Estimated by a model fitted to DFT

- R-3 ZnSnF6(01-12) on Fm-3m CaS(100): surrogate r2SCAN+rVV10 work of separation W_sep 0.49 J/m²
- Pb(001) on B-ended MoB2(0001) (rhombohedral MoB2 structure): surrogate r2SCAN+rVV10 (remark: this method has passed no lab check, and failed one on pairs that react) work of separation W_sep 1.43 J/m²
- I-4 Cu2ZnSnS4(100) on P4/nmm BaHI(001): surrogate r2SCAN+rVV10 work of separation W_sep 0.22 J/m²
- cubic Ag(100) on cubic Li₂S(111): surrogate r2SCAN+rVV10 (remark: this method failed a lab check: work of separation) work of separation W_sep 0.55 J/m²
- Pm-3m NbIr3(110) on F-43m CdTe(110): surrogate r2SCAN+rVV10 (remark: this method failed a lab check: work of separation) work of separation W_sep 2.23 J/m²
- V(110)/ζ-Fe2N-type Mo₂C(101) interface: surrogate r2SCAN+rVV10 (remark: this method has passed no lab check, and failed one on pairs that react) work of separation W_sep 5.13 J/m²
- cubic TiIr₃(110) on tetragonal Ba₂SnO₄(001): surrogate r2SCAN+rVV10 (remark: this method failed a lab check: work of separation) work of separation W_sep 1.09 J/m²
- cubic Rh(111) on cubic HoHg(111): surrogate r2SCAN+rVV10 work of separation W_sep 3.84 J/m²
- tetragonal Y₂BiO₂(001) on tetragonal Hf₂Ge(101): surrogate r2SCAN+rVV10 work of separation W_sep 1.96 J/m²
- Pnma ZrPtGe(001) on P63/mmc Zn(10-10): surrogate r2SCAN+rVV10 work of separation W_sep 2.44 J/m²
- orthorhombic SrSn(010) on rhombohedral Ga₂O₃(101̄1): surrogate r2SCAN+rVV10 (remark: this method failed a lab check: work of separation) work of separation W_sep 1.45 J/m²
- orthorhombic YSi(001) on cubic LaMg₃(110): surrogate r2SCAN+rVV10 work of separation W_sep 1.66 J/m²
- C2/m NbSb2(10-1) on Cmcm Al2TiO5(010): surrogate r2SCAN+rVV10 (remark: this method failed a lab check: work of separation) work of separation W_sep 0.62 J/m²
- cubic TiN(100) on tetragonal SnF₄(001): surrogate r2SCAN+rVV10 (remark: this method failed a lab check: work of separation) work of separation W_sep 1.14 J/m²
- rhombohedral Ti₅Al₂C₃(0001) on tetragonal Sr₂ZnN₂(001): surrogate r2SCAN+rVV10 (remark: this method failed a lab check: work of separation) work of separation W_sep 2.26 J/m²
- Pt(001)/CuAl2-type Ni₂B(112) interface: surrogate r2SCAN+rVV10 (remark: this method has passed no lab check, and failed one on pairs that react) work of separation W_sep 4.27 J/m²
- trigonal Tm₂O₂S(0001) on cubic FeSi(100): surrogate r2SCAN+rVV10 work of separation W_sep 1.75 J/m²
- Fm-3m TiN(100) on Pnnm CaCl2(100): surrogate r2SCAN+rVV10 (remark: this method failed a lab check: work of separation) work of separation W_sep 0.32 J/m²
- K(110)/Hf-ended orthorhombic perovskite-type SrHfO₃(010) interface: surrogate r2SCAN+rVV10 (remark: this method failed a lab check: a work of adhesion's change between two substrates) work of separation W_sep 0.7 J/m²
- tetragonal Zr₂Ni(110) on orthorhombic Cu₃Al(100): surrogate r2SCAN+rVV10 work of separation W_sep 3.53 J/m²
- tetragonal Mo₅Si₃(110) on cubic MgAu(110): surrogate r2SCAN+rVV10 work of separation W_sep 2.59 J/m²
- Y(0001)/orthorhombic perovskite-type YAlO₃(100) interface: surrogate r2SCAN+rVV10 (remark: this method failed a lab check: a work of adhesion's change between two substrates) work of separation W_sep 2.02 J/m²
- hexagonal Hf₂S(101̄2) on tetragonal Nb₄O₅(100): surrogate r2SCAN+rVV10 work of separation W_sep 3.52 J/m²
- P-3m1 MgCl2(0001) on Fm-3m CsF(100): surrogate r2SCAN+rVV10 work of separation W_sep 0.18 J/m²
- orthorhombic Ca₂Ga₂O₅(110) on monoclinic SrAl₄O₇(110): surrogate r2SCAN+rVV10 work of separation W_sep 2.06 J/m²
- monoclinic Nb₂Se(001) on cubic TmMg(100): surrogate r2SCAN+rVV10 work of separation W_sep 2.19 J/m²
- tetragonal MnAl(001) on orthorhombic ScAlN₂(100) [wurtzite (11-20)]: surrogate r2SCAN+rVV10 (remark: this method failed a lab check: work of separation) work of separation W_sep 2.37 J/m²
- tetragonal NiF₂(100) on orthorhombic KO(010): surrogate r2SCAN+rVV10 work of separation W_sep 0.48 J/m²
- monoclinic CoGe(100) on rhombohedral NaHF₂(112̄0): surrogate r2SCAN+rVV10 (remark: this method failed a lab check: work of separation) work of separation W_sep 0.44 J/m²
- Pm-3m HfRu(100) on Fm-3m MnS(100): surrogate r2SCAN+rVV10 (remark: this method failed a lab check: work of separation) work of separation W_sep 2.61 J/m²
- Fm-3m Al(110) on Fm-3m Rb2Te(110): surrogate r2SCAN+rVV10 (remark: this method failed a lab check: work of separation) work of separation W_sep 0.43 J/m²
- tetragonal Nb₃B₂(111) on hexagonal Tc(101̄0): surrogate r2SCAN+rVV10 work of separation W_sep 5.67 J/m²